Estimates, from a fitted model

For each compound: ML-estimated band-gap energy [eV]; ML-estimated highest phonon frequency [cm^-1]; ML-estimated static permittivity; ML-estimated volume modulus [GPa]
RbInSe$_{1.88}$Co$_{0.12}$ = 1.93 244 9.4 22.7
F = 6.13 1108 2.82 4.01
TmSr$_2$SbS$_6$ = 1.75 360 20.8 54
CdEu$_2$SiS$_3$Cl$_4$ = 2.73 510 8.3 36.8
Br$_4$CoSn = 2.80 237 11.0 16.2
R-3m MgO0.78F0.22 = 7.63 513 9.2 142
Zn$_{0.76}$Cd$_{0.24}$O = 2.67 566 8.8 130
TiCo0.5Ni0.5O3 = 2.26 728 19.1 179
NaCs2AuCl6 = 1.98 329 6.3 16.6
HgEu$_3$O$_5$ = 2.99 546 16.8 120
Ca$_{10}$Sn$_{16}$B$_6$O$_{51}$ = 4.28 1144 14.1 129
Lu$_{0.6}$Nd$_{0.4}$VO$_4$ = 3.58 905 11.2 129
IrSn0.47Se1.53 = 0.68 245 19.8 126
Al$_{0.67}$Ga$_{0.33}$N = 4.92 776 9.3 204
Cu1.7Ni0.3O = 2.37 617 7.8 118
MoFe(AsO3)2 = 1.54 812 11.1 77